formula & theory & remark & result \\
\hline
LaInO3/BaxSr1−xHfO3 (x = 0.5) interface, (001) orientation, at the in-plane lattice constant of PrScO3 & an ML model of a dielectric-dependent hybrid+SOC & this method failed a lab check & ΔE_v (LaInO3 relative to Ba0.5Sr0.5HfO3) 0.70 eV \\
AgNbO3/AgTaO3 interface, (001) orientation, at the in-plane lattice constant of SrTiO3 & an ML model of a dielectric-dependent hybrid+SOC & this method failed a lab check & ΔE_v (AgNbO3 relative to AgTaO3) 0.30 eV \\
BaSnO3/LaxY1−xScO3 (x = 0.5) interface, (001) orientation, at the in-plane lattice constant of BaTiO3 & an ML model of a dielectric-dependent hybrid+SOC & this method failed a lab check & ΔE_v (BaSnO3 relative to La0.5Y0.5ScO3) -0.71 eV \\
PbSnO3/BaZr0.75Sn0.25O3 on SmAlO3(001) & an ML model of a dielectric-dependent hybrid+SOC & this method failed a lab check & ΔE_v (PbSnO3 relative to BaZr0.75Sn0.25O3) 0.94 eV \\
K0.5Na0.5Ta0.5Nb0.5O3/NaSbO3 interface, (001) orientation, at the in-plane lattice constant of SrTiO3 & an ML model of a dielectric-dependent hybrid+SOC & this method failed a lab check & ΔE_v (K0.5Na0.5Ta0.5Nb0.5O3 relative to NaSbO3) 0.65 eV \\
β-Al0.5In0.25Ga1.25O3/β-AlIn0.5Ga0.5O3 on β-Al0.25Ga1.75O3(010) & an ML model of a dielectric-dependent hybrid+SOC & this method failed a lab check & ΔE_v (β-Al0.5In0.25Ga1.25O3 relative to β-AlIn0.5Ga0.5O3) 0.13 eV \\
KTa0.5Sb0.5O3/SrSnO3 on K0.5Ag0.5Nb0.75Sb0.25O3(001) & an ML model of a dielectric-dependent hybrid+SOC & this method failed a lab check & ΔE_v (KTa0.5Sb0.5O3 relative to SrSnO3) 0.11 eV \\
PbZr0.75Ti0.25O3/SrSnO3 on Ba0.5Sr0.5Zr0.75Hf0.25O3(001) & an ML model of a dielectric-dependent hybrid+SOC & this method failed a lab check & ΔE_v (PbZr0.75Ti0.25O3 relative to SrSnO3) 1.33 eV \\
β-(AlxGa1−x)2O3 (x = 0.625)/β-AlxIn1−xGaO3 (x = 0.75) interface, (010) orientation, at the in-plane lattice constant of β-Al0.75Ga1.25O3 & an ML model of a dielectric-dependent hybrid+SOC & this method failed a lab check & ΔE_v (β-Al1.25Ga0.75O3 relative to β-Al0.75In0.25GaO3) -0.11 eV \\
BaSnO3/KTaO3 on SrHfO3(001) & an ML model of a dielectric-dependent hybrid+SOC & this method failed a lab check & ΔE_v (BaSnO3 relative to KTaO3) -0.46 eV \\
PbHf0.75Sn0.25O3/BaSnO3 on LaScO3(001) & an ML model of a dielectric-dependent hybrid+SOC & this method failed a lab check & ΔE_v (PbHf0.75Sn0.25O3 relative to BaSnO3) 1.23 eV \\
KNbxSb1−xO3 (x = 0.75)/SrSnO3 interface, (001) orientation, at the in-plane lattice constant of SrTiO3 & an ML model of a dielectric-dependent hybrid+SOC & this method failed a lab check & ΔE_v (KNb0.75Sb0.25O3 relative to SrSnO3) 0.35 eV \\
LaScO3/Sr0.5Pb0.5HfO3 on Sr0.5Pb0.5Sn0.25Ti0.75O3(001) & an ML model of a dielectric-dependent hybrid+SOC & this method failed a lab check & ΔE_v (LaScO3 relative to Sr0.5Pb0.5HfO3) -0.75 eV \\
PbHfxGe1−xO3 (x = 0.5)/Ba0.5Ca0.5Sn0.75Ti0.25O3 interface, (001) orientation, at the in-plane lattice constant of Ca0.5Pb0.5Zr0.5Hf0.5O3 & an ML model of a dielectric-dependent hybrid+SOC & this method failed a lab check & ΔE_v (PbHf0.5Ge0.5O3 relative to Ba0.5Ca0.5Sn0.75Ti0.25O3) 1.16 eV \\
SrHfO3/Y0.5Bi0.5ScO3 on BaSnO3(001) & an ML model of a dielectric-dependent hybrid+SOC & this method failed a lab check & ΔE_v (SrHfO3 relative to Y0.5Bi0.5ScO3) -1.21 eV \\
PbTi0.25Ge0.75O3/K0.5Na0.5NbO3 on BaSn0.25Ti0.75O3(001) & an ML model of a dielectric-dependent hybrid+SOC & this method failed a lab check & ΔE_v (PbTi0.25Ge0.75O3 relative to K0.5Na0.5NbO3) 0.69 eV \\